ML-HSE06 gives Cs3BiSe4 (P21/c) an estimated bandgap of 2.01 eV. ML-r2SCAN+rVV10 gives Bi2MgBa2 (#36) (temperature: 300) an isotopically pure average lattice thermal conductivity at 300 K (r2SCAN, BTE) of 1.48 W/(m K).